{"formula": "perovskite YScO3 (001) covered by 1T-PdTe2 (0001)", "xc": "ML-r2SCAN+rVV10", "remark": "this method failed a lab check", "work of separation [J/m^2]": 0.50}
{"formula": "hexagonal MgTe (11-20) covered by orthorhombic Rb2PtS2 (011)", "xc": "ML-r2SCAN+rVV10", "remark": "this method failed a lab check", "work of separation [J/m^2]": 0.35}
{"formula": "orthorhombic InGaN2 (010) [wurtzite (10-10)] covered by hexagonal TaSi2 (0001), coincidence cell 2", "xc": "ML-r2SCAN+rVV10", "remark": "this method failed a lab check", "work of separation [J/m^2]": 2.64}
{"formula": "tetragonal AlInAs2 (112) [zincblende (110)] covered by monoclinic NbSb2 (10-1), coincidence cell 2", "xc": "ML-r2SCAN+rVV10", "remark": "this method failed a lab check", "work of separation [J/m^2]": 0.59}
{"formula": "monoclinic TaON (11-1) covered by cubic C (100)", "xc": "ML-r2SCAN+rVV10", "remark": "this method failed a lab check", "work of separation [J/m^2]": 3.17}
{"formula": "hexagonal BaAgP (10-10) covered by cubic InAs (110)", "xc": "ML-r2SCAN+rVV10", "remark": "this method failed a lab check", "work of separation [J/m^2]": 0.74}
{"formula": "rhombohedral Al2O3 (01-12) covered by pyrite-type PdSb2 (110), coincidence cell 2", "xc": "ML-r2SCAN+rVV10", "remark": "this method failed a lab check", "work of separation [J/m^2]": 0.59}
{"formula": "F-43m GaAs(110) on Pm-3m Sr3BiN(110)", "xc": "ML-r2SCAN+rVV10", "remark": "this method failed a lab check", "work of separation [J/m^2]": 0.59}
{"formula": "orthorhombic Ba2ZnAs2 (010) covered by trigonal SrMg2As2 (0001)", "xc": "ML-r2SCAN+rVV10", "remark": "this method failed a lab check", "work of separation [J/m^2]": 0.81}
{"formula": "PbS3 (100) [P-421m] covered by orthorhombic CaSO4 (001), coincidence cell 2", "xc": "ML-r2SCAN+rVV10", "remark": "this method failed a lab check", "work of separation [J/m^2]": 0.32}
{"formula": "orthorhombic P (010) covered by spinel MgSc2S4 (100)", "xc": "ML-r2SCAN+rVV10", "remark": "this method failed a lab check", "work of separation [J/m^2]": 0.25}
{"formula": "C2/m MgV2O6(001) on Pna21 MgGeN2(100), fit 3", "xc": "ML-r2SCAN+rVV10", "remark": "this method failed a lab check", "work of separation [J/m^2]": 1.55}
{"formula": "tetragonal LaOF (101) covered by Heusler Co2MnSn (110), coincidence cell 2", "xc": "ML-r2SCAN+rVV10", "remark": "this method failed a lab check", "work of separation [J/m^2]": 0.90}
{"formula": "TiO2 (101) [P42/mnm] covered by A-type Nd2O3 (0001)", "xc": "ML-r2SCAN+rVV10", "remark": "this method failed a lab check", "work of separation [J/m^2]": 1.89}
{"formula": "P4/mcc TaTe4(100) on I-4 BPO4(100)", "xc": "ML-r2SCAN+rVV10", "remark": "this method failed a lab check", "work of separation [J/m^2]": 0.16}
{"formula": "cubic ScNiSb (110) covered by monoclinic MgWO4 (010), coincidence cell 2", "xc": "ML-r2SCAN+rVV10", "remark": "this method failed a lab check", "work of separation [J/m^2]": 0.92}
{"formula": "I4/m Zr5Te4(110) on R-3m Sb(0001), fit 2", "xc": "ML-r2SCAN+rVV10", "remark": "this method failed a lab check", "work of separation [J/m^2]": 0.53}
{"formula": "monoclinic Y2GeO5 (10-1) covered by cubic CoSi (110)", "xc": "ML-r2SCAN+rVV10", "remark": "this method failed a lab check", "work of separation [J/m^2]": 1.13}
{"formula": "orthorhombic CsS (101) covered by MoSi2-type TaNi2 (001)", "xc": "ML-r2SCAN+rVV10", "remark": "this method failed a lab check", "work of separation [J/m^2]": 1.37}
{"formula": "fcc Au (100) covered by orthorhombic Rb2Se3 (010)", "xc": "ML-r2SCAN+rVV10", "remark": "this method failed a lab check", "work of separation [J/m^2]": 0.93}
{"formula": "Pm-3n W(110) on P-3m1 TiS2(0001)", "xc": "ML-r2SCAN+rVV10", "remark": "this method failed a lab check", "work of separation [J/m^2]": 2.57}
{"formula": "hexagonal GaN (11-20) covered by bcc Li (110)", "xc": "ML-r2SCAN+rVV10", "remark": "this method failed a lab check", "work of separation [J/m^2]": 1.89}
{"formula": "Pn-3m SiC2N4(110) on F-43m BeSe(110)", "xc": "ML-r2SCAN+rVV10", "remark": "this method failed a lab check", "work of separation [J/m^2]": 0.50}
{"formula": "cubic RuSi (100) covered by tetragonal SrMoO4 (001)", "xc": "ML-r2SCAN+rVV10", "remark": "this method failed a lab check", "work of separation [J/m^2]": 1.13}